Formula & Space group & System & Method & Remark & Result \\
\hline
Fe3Sn2Sb & P63/mmc & (10-13) surface & ML-r2SCAN meta-GGA & - & workfunction 4.39 eV \\
amorphous Si81Fe8Ti6Ba5 oxynitride with 25% N & - & - & ML-r2SCAN+rVV10 & a learned potential made the glass & formation energy per atom (E$_{form}$) -2.42 eV atom⁻¹ \\